Estimates for ideal, clean interfaces

{"formula": "orthorhombic BaPd(111) deposited on trigonal SiO₂(101̄0)", "xc": "ML-r2SCAN+rVV10", "remark": "this method failed a lab check: work of separation", "work of separation [J/m²]": 2.43}